## Al₂O₃ with a HfPd metal gate, with 4.5 interfacial O atoms per nm²
ML-r2SCAN results
remark: a learned potential made the glass; this method failed a lab check
effective work function: 4.0 eV

## orthorhombic NaSiAgCF₁₀ [Pcca]
ML-r2SCAN+U results
remark: without LO-TO splitting
highest zone-center phonon frequency: 1223 cm⁻¹